Approximate values from a learned model (not calculations).

ML-DFT-r2SCAN predicts that a largely disordered Tl3Ir/a-ZrO2 gate stack (remark: a learned potential made the glass; this method failed a lab check) has an effective work function of 3.9 eV. ML-r²SCAN+rVV10 gives CsSrPaSe4 [I4mm] a formation energy per atom of -1.8 eV atom⁻¹. ML-HSE06+SOC gives InAs0.75P0.25/GaAs0.125Sb0.875 on Zn0.03Cd0.97S(110) (remark: this method failed a lab check) a conduction-band offset (second layer minus the first layer) of 0.7 eV. an ML model of a learned potential gives Te-Sb glass (10 at.% Sb, balance Te) a mass per unit volume of 6.0 g cm⁻³. ML-r²SCAN+rVV10 with HSE06 band edges gives a TiN (110) contact to single-layer HfSe2 (remark: this method failed a lab check) a φ_Bn of 0.1 eV. ML-r²SCAN+rVV10 gives W(110) on YVO4(110) (zircon structure) (remark: this method failed a lab check) an interfacial work of separation of 1.7 J m-2. ML-DFT-r2SCAN predicts that Y2RuGa6 [Fm-3m] has a shear modulus of 39 GPa. ML-DFT-r2SCAN gives Ta4CrFe2Au [Fm-3m] a shear modulus of 72 GPa.